ML-r²SCAN with HSE06 band edges predicts that TaNi2 on BeTe(001) (remark: this method failed a lab check) has a Schottky barrier height for electrons of 2.1 eV.

ML-r²SCAN with HSE06 band edges predicts that Na on Ca's site in CaSO4 [Cmcm] (in the growth that favours it most) (remark: further charges may be stable) has a defect formation energy at mid-gap of -1.3 eV.

ML-DFT (r2SCAN) gives Si₀.₈₃K₀.₁₇O₁.₇₅ glass (remark: a learned potential made the glass) a total dielectric constant (electronic + ionic) of 4.9.

ML-DFT (r2SCAN) gives TlAlP₂S₇ [C2] an effective mass of holes of 1.8 m₀.

ML-r²SCAN+rVV10 predicts that the AlInN₂(010) [Pmc2₁] [wurtzite (10-10)]/InSe(0001) [R3m] interface (remark: this method failed a lab check) has a work of separation of 0.4 J/m2.

ML-r²SCAN+rVV10 gives MgZnSe₂ [R3m] (at a temperature of 300 K) a lattice thermal conductivity κ_pure of isotopically pure material of 14 W/m-K.

ML-r²SCAN+rVV10 with HSE06 band edges gives Sr₃BiN(110) [Pm3̄m]/InGaSb₂(112) [P4̄m2] [zincblende (110)] a barrier height for holes going from Sr₃BiN to InGaSb₂ of 0.2 eV.

ML-r²SCAN with HSE06 band edges predicts that the point defect N_S in IrSiS [P2₁/c] (remark: further charges may be stable) has an ε(−/0) − Ev of 0.3 eV.

ML-hybrid DFT (HSE06) predicts that Na₈H₆N₂O₄ [C222₁] has a predicted bandgap energy of 4.2 eV.

ML-DFT (PBEsol) gives RuNi₃Si₄ [Pm] a modulus of elasticity in shear of 96 GPa.

ML-r²SCAN with HSE06 band edges gives La on Sr's site in SrYAuTe3 [Cmcm] (in the growth that favours it most) (remark: further charges may be stable) a defect formation energy at mid-gap of 0.5 eV.

ML-DFT (r2SCAN) gives HfIn on amorphous Al2O3 (remark: a learned potential made the glass) an unrelaxed work of adhesion of 1.1 J/m2.

ML-r²SCAN+rVV10 predicts that BaSnSiSe₄ [P2₁/m] has a B0 of 28 GPa.

ML-DFT (r2SCAN) predicts that ThMoO4 [I41md] has a predicted bandgap energy of 0.1 eV.

ML-DFT (r2SCAN) gives Zn₇BeTe₈O₃₂ [C2] an average electron effective mass of 0.3 m₀.

ML-r²SCAN with HSE06 band edges gives YGa6 on 4H-SiC(000-1) (remark: this method failed a lab check) a Schottky barrier height for electrons of 2.5 eV.

ML-DFT (r2SCAN) gives Ni₀.₁₂Hf₀.₁₁B₀.₇₇ glass (remark: a learned potential made the glass) a per-atom formation energy of -0.2 eV/atom.

ML-hybrid DFT (HSE06) predicts that the (112̄2) face of SrSiTeO₆ [P312] (from the bulk band edges) has an IP of 8.4 eV.

an ML model of the study of a defect (r²SCAN+rVV10, against HSE06's band edges) predicts that interstitial N in MgHg2CdSe4 [I-42m] (remark: further charges may be stable) has an energy of formation of the defect with the Fermi energy at the gap centre, in the growth limit that favours it of 4.1 eV.

ML-DFT (r2SCAN) predicts that SrYCu₂Si₂ [P3̄m1] has a heat of formation of -0.6 eV/atom.

ML-DFT (r2SCAN) predicts that a Ti₃Au/4H-SiC(0001) stack has an interfacial energy per unit area (γ_int) of 1.2 J/m2.

ML-DFT (r2SCAN) predicts that the (Sc_Sn + Sn_Sc) defect complex in Sc₂SnSe₄ [Cmcm] (charge: 0) has a formation energy of a close antisite pair of 0.9 eV.

ML-DFT (r2SCAN) gives the (103) face of Y₄Os₅O [P4/mmm] a workfunction of 3.4 eV.

ML-DFT (r2SCAN) gives the (112) face of ScNi₄ [Imma] a workfunction of 4.2 eV.